Estimated by a model fitted to DFT

{"formula": "4H-SiC", "case": "As on Si's site next to Mg on C's site", "xc": "estimated HSE06", "remark": "shallow levels aren't counted", "+2/+1 level, VBM-referenced [eV]": 0.46}
{"formula": "baddeleyite-type HfO2", "case": "complex of scandium replacing a hafnium atom and a Si_Hf substitution", "xc": "ML-estimated HSE06", "fixed-charge binding energy (q = -3) [eV]": -0.19}
{"formula": "silicon", "case": "nearest-neighbor pair of a manganese interstitial and interstitial carbon", "xc": "estimated HSE06", "remark": "shallow levels aren't counted", "ε(0/-1) above the valence band maximum [eV]": 1.04}
{"formula": "α-Al2O3", "case": "Cr_i defect as a nearest neighbour of an interstitial K atom", "xc": "ML-HSE06", "binding energy (attraction positive) for Cr_i(0) + K_i(+1) → Cr_i–K_i(+1) [eV]": 0.45}
{"formula": "monoclinic Ga2O3", "case": "Fe_Ga-Re_Ga complex", "xc": "surrogate HSE06", "binding energy (positive if they attract) (Fe_Ga(0) + Re_Ga(+3) → Fe_Ga–Re_Ga(+3)) [eV]": 0.06}
{"formula": "wurtzite GaN", "case": "complex of a Cu interstitial and a F interstitial", "xc": "ML-predicted HSE06", "remark": "shallow levels aren't counted", "ε(+2/+1) − E_V [eV]": 0.11}
{"formula": "β-Si3N4", "case": "B on Si's site next to La on Si's site", "xc": "surrogate HSE06", "remark": "shallow levels aren't counted", "thermodynamic charge transition level (+1/0) from the valence band [eV]": 0.41}
{"formula": "zinc-blende SiGe", "sg": "F-43m", "case": "V_Ge-Fe_i pair, an ordered alloy", "xc": "surrogate HSE06", "remark": "shallow levels aren't counted", "transition level for -1/-2 relative to the VBM [eV]": 0.7}
{"formula": "monoclinic ZrO2", "case": "C occupying one Zr site next to the Se_O substitutional defect", "xc": "ML-estimated HSE06", "pair binding energy at total charge -4 [eV]": 1.85}
{"formula": "quartz (SiO2)", "sg": "P3221", "case": "nearest-neighbour configuration of F on the O sublattice and an extra Na atom between lattice sites", "xc": "estimated HSE06", "remark": "shallow levels aren't counted", "+2/0 charge-state transition energy above the VBM [eV]": 3.79}
{"formula": "Y2O3", "sg": "Ia-3", "case": "interstitial B diffusion, bixbyite, charge -1", "xc": "surrogate r2SCAN", "diffusion barrier [eV]": 1.83}
{"formula": "wurtzite AlN", "case": "complex of As at an Al site and Si replacing an Al atom", "xc": "surrogate HSE06", "binding energy at E_F = the valence band's top [eV]": -1.12}
{"formula": "MgO", "sg": "Fm-3m", "case": "Al on Mg's site next to interstitial Cr", "xc": "ML-estimated HSE06", "binding energy, neutral complex from neutral partners [eV]": 0.62}
{"formula": "HfZrO4", "sg": "Pc", "case": "C_Zr-F_O pair, an ordered alloy", "xc": "ML-HSE06", "binding energy in the neutral charge state [eV]": 1.58}
{"formula": "zincite (ZnO)", "case": "Ti_Zn-N_i complex", "xc": "surrogate HSE06", "binding energy (positive if they attract) (between neutral defects) [eV]": 2.39}